Machine-learning estimates, not calculations

Formula & Method & Remark & Work of separation [J/m²] \\
\hline
Im-3m Ir3Ge7(100) on I4/mcm RbN3(112) & surrogate r2SCAN+rVV10 & this method failed a lab check: work of separation & 0.44 \\